Estimates for ideal, clean interfaces

YbSi2(11-20) (P6/mmm) deposited on TaB2(10-12) (P6/mmm) / ML-predicted r2SCAN+rVV10 / work of separation 2.77 J/m²
PbF4(001) (I4/mmm) deposited on Cs2O(0001) (R-3m) / ML-predicted r2SCAN+rVV10 / work of separation 1.4 J/m²